A machine-learned model estimated all of the following values to approximate the stated functional; they are not calculations or measurements. Some random noise has been added.

Checked the ML-estimated r2SCAN+rVV10 interfacial work of separation for an interface holding 9.0 atoms/nm² of F between Nb(110) and Ta-terminated Ta2B(001) (CuAl2 structure) (remark: this method has passed no lab check, and failed one on pairs that react) and got 1.87 J/m2.
Here the relaxed separation energy per unit area for a film of Sn(100) on TiSi2(001) (C54 structure) with 11.1 atoms/nm² of O at the interface (remark: this method has passed no lab check, and failed one on pairs that react) is given by ML-estimated r2SCAN+rVV10 as 0.3 J/m2.
In the case of Ta(110) on HfO2(110) (polar orthorhombic hafnia structure) with a sheet density of 1.1e15 C atoms per cm² trapped beneath the film (remark: this method failed a lab check: a work of adhesion's change between two substrates), the interfacial work of separation (both surfaces relaxed, impurity retained by the one that binds it more strongly) from ML-estimated r2SCAN+rVV10 is 1.6 J/m2.
With the ML-estimated r2SCAN+rVV10 functional, the relaxed film-substrate work of separation for an overlayer of W(110) on N-terminated TaN(11-21) (ε-TaN structure) with Cr impurities at 9.3e14 cm⁻² at the buried interface (remark: this method has passed no lab check, and failed one on pairs that react) works out to about 5.00 J/m2.
Turning to an interface holding 6.3e14 B atoms per square centimetre between In(101) and C-terminated W2C(110) (ζ-Fe2N structure) (remark: this method has passed no lab check, and failed one on pairs that react), the ML-estimated r2SCAN+rVV10 impurity-modified work of separation amounts to about 1.5 J/m2.
Question: For a film of Mg(0001) on ZrC(001) (rock salt structure) with an amount of Cl equivalent to 0.57 ML at the interface (remark: not checked against measurements), what is the separation energy per unit area (after relaxation, impurity kept on the side that minimizes the energy) in ML-estimated r²SCAN? Answer: about 0.84 J/m2.
When the Co(0001)/SiO2(101) (α-cristobalite structure) interface after the addition of a sheet density of 4.9e14 Al atoms per cm² (remark: this method failed a lab check: a work of adhesion's change between two substrates) is treated with ML-estimated r2SCAN+rVV10, the work of separation (relaxed separated slabs minus the joined interface, per unit area, with the impurity on its preferred side) is 0.7 J/m2.
In ML-estimated r²SCAN, the relaxed separation energy per unit area associated with the interface between Bi(0001) and PtSi(111) (MnP structure) containing H at a coverage of 2.29 ML (remark: not checked against measurements) is 0.03 J/m2.
For the relaxed work of separation of Cd(0001) on Al-terminated Ti2AlN(0001) (211 MAX structure) with F at an areal density of 7.5 nm^-2 trapped beneath the film (remark: this method has passed no lab check, and failed one on pairs that react), ML-estimated r2SCAN+rVV10 yields 0.80 J/m2.
Based on ML-estimated r2SCAN+rVV10, the relaxed interfacial work of separation for Al-terminated V2AlC(0001) (211 MAX structure) coated with Bi(0001), with 12.2 atoms of C per square nanometre at the boundary (remark: this method has passed no lab check, and failed one on pairs that react) is estimated at 0.3 J/m2.
Note that the ML-estimated r2SCAN+rVV10 relaxed separation work (lower of the values for leaving the impurity on the film or on the substrate) for Cd(0001) on B-terminated HfB2(0001) (aluminium diboride structure) with S at a coverage of 0.92 ML between them (remark: this method has passed no lab check, and failed one on pairs that react) is 1.1 J/m2.
The entry for Ag(111) on CaMoO4(112) (scheelite structure) with B at a dose of 6.0e14 cm^-2 trapped beneath the film (remark: not checked against measurements) records the ML-estimated r²SCAN film-substrate work of separation (including relaxation, with the impurity remaining on the surface where it is more stable) as about 0.2 J/m2.
When the Cu(001)-on-ZrO2(-111) (baddeleyite structure) interface carrying 1/4 ML of P (remark: this method failed a lab check: a work of adhesion's change between two substrates) is treated with ML-estimated r2SCAN+rVV10, the relaxed work of separation (impurity left on the energetically preferred surface) is about 0.60 J/m2.
For Ti(0001) on LaScO3(010) (orthorhombic perovskite structure) with S at an areal density of 14.3 nm^-2 where the two meet (remark: not checked against measurements), the ML-estimated r²SCAN relaxed work of adhesion is 0.1 J/m2.
At the ML-estimated r²SCAN level, the work of separation (relaxed separated slabs minus the joined interface, per unit area, with the impurity on its preferred side) for In(101) on ZrC(001) (rock salt structure) with F at 1.08 monolayer coverage where the two meet (remark: not checked against measurements) is about 1.3 J/m2.
Note on MgGa2O4(001) (spinel structure) coated with Co(0001), with N at an areal density of 10.1 nm^-2 at the boundary (remark: this method failed a lab check: a work of adhesion's change between two substrates): relaxed separation work (lower of the values for leaving the impurity on the film or on the substrate) with ML-estimated r2SCAN+rVV10 is about 0.54 J/m2.
Estimated work of separation for Re(0001) on WO3(010) (monoclinic tungsten trioxide structure) with 4.5e14 atoms/cm² of O trapped beneath the film (remark: this method failed a lab check: a work of adhesion's change between two substrates) (ML-estimated r2SCAN+rVV10): 1.0 J/m2.
